# Learned estimates of DFT results for materials that may not exist

When Pa2HfO7 (No. 166) is calculated with ML-r²SCAN, the predicted band-gap energy is 3.12 eV.
When glassy Al2O3-SiO2-ZrO2 (molar ratio 49.3:43.3:7.5) is calculated with ML-r²SCAN+rVV10 (remark: a learned potential made the glass), the formation energy E_f is -3.14 eV atom⁻¹.
When the In0.25Ga0.75As0.75Sb0.25–GaAsSb (Sb fraction 0.4375) heterointerface, (001) orientation, at the in-plane lattice constant of ZnS0.25Te0.75 is calculated with ML-HSE06+SOC (remark: this method failed a lab check), the valence band step from the second layer to the first layer is -0.10 eV.
When the Zn0.8125Mg0.1875S0.0625Se0.9375–InGaP (In fraction 0.375) heterointerface, (001) orientation, at the in-plane lattice constant of Ge is calculated with ML-HSE06+SOC (remark: this method failed a lab check), the valence band step from the second layer to the first layer is -0.64 eV.
When a (211) slab of LaBi2Al5S12 (No. 142) is calculated with ML-r²SCAN+rVV10, the surface formation energy is 0.65 J/m².
We ran ML-r²SCAN+rVV10 and PBEsol+U on RaCaMnTe3 (R-3m) and found that its εs is 12.7.
We ran ML-r²SCAN+rVV10 on PbF3 (No. 67) and found that its predicted band-gap energy is 2.25 eV.
We ran ML-HSE06 on glassy Se48S24Ga14Ge14 (remark: a learned potential made the glass) and found that its predicted electronic band gap ignoring tail states is 2.26 eV.